Estimates for ideal, clean interfaces

ML-r2SCAN+rVV10 run on tetragonal CuAu(110)/orthorhombic LaAsTe(001) interface (remark: this method failed a lab check: work of separation) finished: work of separation = 1.43 J/m²
ML-r2SCAN+rVV10 run on rhombohedral RbHoS2(10-14)/α-BiNbO4(010) interface finished: work of separation = 0.48 J/m²
ML-r2SCAN+rVV10 run on tetragonal copper gallium sulfide (110)/rhombohedral RbHoO2(10-14) interface finished: work of separation = 0.64 J/m²
ML-r2SCAN+rVV10 run on P6/mmm NbAu2(10-11) on P63/mmc Co(0001) finished: work of separation = 3.85 J/m²
ML-r2SCAN+rVV10 run on δ-ZnCl2(010)/cubic sodium chloride (100) interface finished: work of separation = 0.29 J/m²
ML-r2SCAN+rVV10 run on delafossite PtCoO2(0001)/orthorhombic silver sulfate (001) interface (remark: this method failed a lab check: work of separation) finished: work of separation = 2.42 J/m²
ML-r2SCAN+rVV10 run on Pm-3m SrMg(110) on Pnma Sr3SiO(010) (remark: this method failed a lab check: work of separation) finished: work of separation = 0.9 J/m²
ML-r2SCAN+rVV10 run on Fm-3m PaN(100) on P-62m Pt2Ge(10-10) finished: work of separation = 3.48 J/m²
ML-r2SCAN+rVV10 run on orthorhombic iridium monosilicide (011)/cubic Ni3Ge(100) interface finished: work of separation = 4.37 J/m²
ML-r2SCAN+rVV10 run on Cmcm FeAl6(100) on I4/mcm TiSb2(101) finished: work of separation = 1.67 J/m²
ML-r2SCAN+rVV10 run on Fm-3m Cu(110) on Fd-3m MgCu2(111) finished: work of separation = 3.06 J/m²
ML-r2SCAN+rVV10 run on P4/mmm TiAl(101) on R-3m Bi4Se3(0001) finished: work of separation = 1.88 J/m²
ML-r2SCAN+rVV10 run on cubic lead titanate (110)/rhombohedral NaRhO2(0001) interface finished: work of separation = 1.03 J/m²
ML-r2SCAN+rVV10 run on rhombohedral iron borate (10-14)/cubic rubidium sulfide (111) interface finished: work of separation = 0.58 J/m²
ML-r2SCAN+rVV10 run on tetragonal K2MgH4(001)/tetragonal copper(I) sulfide (101) interface finished: work of separation = 0.63 J/m²
ML-r2SCAN+rVV10 run on P6/mmm TaB2(10-12) on Fm-3m TaN(100) finished: work of separation = 4.37 J/m²
ML-r2SCAN+rVV10 run on orthorhombic palladium monosilicide (111)/trigonal platinum diselenide (0001) interface finished: work of separation = 0.93 J/m²
ML-r2SCAN+rVV10 run on Pm-3n Mo3Ge(100) on Fm-3m Pd(111) finished: work of separation = 4.27 J/m²
ML-r2SCAN+rVV10 run on Fm-3m Pt(100) on Fd-3m C(110) (remark: this method failed a lab check: work of separation) finished: work of separation = 4.68 J/m²
ML-r2SCAN+rVV10 run on hexagonal beryllium(10-11)/hexagonal cadmium selenide (10-10) interface (remark: this method failed a lab check: work of separation) finished: work of separation = 0.87 J/m²
ML-r2SCAN+rVV10 run on CsCl-type YbIn(110)/cubic thorium mononitride (111) interface finished: work of separation = 2.03 J/m²
ML-r2SCAN+rVV10 run on bcc tantalum(100)/cubic boron arsenide (110) interface (remark: this method failed a lab check: work of separation) finished: work of separation = 3.16 J/m²
ML-r2SCAN+rVV10 run on tetragonal Hf2Ge(112)/hexagonal gallium nitride (10-10) interface (remark: this method failed a lab check: work of separation) finished: work of separation = 3.23 J/m²
ML-r2SCAN+rVV10 run on strontium(111)–osmium diboride (110) interface (remark: this method has passed no lab check, and failed one on pairs that react) finished: work of separation = 2.16 J/m²